Machine-learning estimates, not calculations

| Formula | Space group | System | Method | Migration barrier [eV] |
|---|---|---|---|---|
| 4H-SiC | - | vacancy-mediated rhenium diffusion on the silicon sublattice, q = -1 | ML-estimated r2SCAN meta-GGA | 3.99 |
| θ-Al<sub>2</sub>O<sub>3</sub> | - | W<sub>i</sub> diffusion, q = 0 | ML-estimated r2SCAN meta-GGA | 0.82 |
| diamond-cubic Ge | - | K<sub>i</sub> diffusion, q = +1 | surrogate r2SCAN meta-GGA | 1.33 |
| orthorhombic Si<sub>2</sub>N<sub>2</sub>O | - | Mn<sub>i</sub> diffusion, q = 0 | surrogate HSE06 hybrid DFT | 0.43 |
| wurtzite GaN | - | Ta<sub>i</sub> diffusion, q = +5 | surrogate HSE06 hybrid DFT | 1.92 |
| TiO2 | I41/amd | Mo migration by the interstitial mechanism, anatase, charge +6 | ML-predicted r2SCAN meta-GGA | 2.26 |
| fluorite-type CoSi<sub>2</sub> | - | vacancy-mediated sodium diffusion on the silicon sublattice | surrogate r2SCAN meta-GGA | 2.12 |
| diamond-cubic C | - | B<sub>i</sub> diffusion, q = 0 | ML-r2SCAN meta-GGA | 1.47 |